Machine-learning estimates, not calculations

According to ML-predicted r2SCAN+rVV10, an Au(111) [Fm-3m]/Y3Ge5(010) [Fdd2] stack has a work of separation of 2.08 J/m².
According to ML-predicted r2SCAN+rVV10, P-3m1 SiTe2(01-11) on P-3m1 BaMg2Bi2(10-11) (remark: this method failed a lab check: work of separation) has a work of separation of 0.32 J/m².
According to ML-predicted r2SCAN+rVV10, a RuB2(001) [Pmmn]/Cu2ZnGeSe4(101) [I-42m] stack (remark: this method failed a lab check: work of separation) has a work of separation of 2.05 J/m².
At the ML-predicted r2SCAN+rVV10 level, I41md NbP(001) on Fm-3m GeTe(110) (remark: this method failed a lab check: work of separation) shows a work of separation of 2.7 J/m².
According to ML-predicted r2SCAN+rVV10, a MoN(11-20) [P63mc]/Sb(0001) [R-3m] stack has a work of separation of 1.41 J/m².
At the ML-predicted r2SCAN+rVV10 level, a CuAu3(100) [Pm-3m]/BaSnO3(100) [Pm-3m] stack (remark: this method failed a lab check: work of separation) shows a work of separation of 1.63 J/m².
According to ML-predicted r2SCAN+rVV10, Pm-3m LaPd3(100) on P4132 Mo3Al2C(100) has a work of separation of 4.21 J/m².
At the ML-predicted r2SCAN+rVV10 level, a CrO2(110) [P42/mnm]/Nb2C(201) [Pnma] stack shows a work of separation of 3.53 J/m².
According to ML-predicted r2SCAN+rVV10, a SrSn(111) [Cmcm]/Nb(100) [Im-3m] stack has a work of separation of 2.44 J/m².
According to ML-predicted r2SCAN+rVV10, a TaTe2(20-1) [C2/m]/ScS(100) [Fm-3m] stack has a work of separation of 0.69 J/m².
According to ML-predicted r2SCAN+rVV10, R-3m PdCoO2(01-12) on R-3c NaNO3(11-20) (remark: this method failed a lab check: work of separation) has a work of separation of 0.78 J/m².
At the ML-predicted r2SCAN+rVV10 level, a SrMg(100) [Pm-3m]/WN(10-10) [P-6m2] stack shows a work of separation of 2.18 J/m².
At the ML-predicted r2SCAN+rVV10 level, a W2C(101) [Pbcn]/Ti2GaC(0001) [P63/mmc] stack shows a work of separation of 4.8 J/m².
At the ML-predicted r2SCAN+rVV10 level, a NbTe4(110) [P4/mcc]/FePt(101) [P4/mmm] stack shows a work of separation of 1.27 J/m².
At the ML-predicted r2SCAN+rVV10 level, a NbO(100) [Pm-3m]/As2Se3(010) [P21/c] stack (remark: this method failed a lab check: work of separation) shows a work of separation of 2.31 J/m².
At the ML-predicted r2SCAN+rVV10 level, a LaCuO2(01-12) [R-3m]/Ca4As2O(001) [I4/mmm] stack shows a work of separation of 0.79 J/m².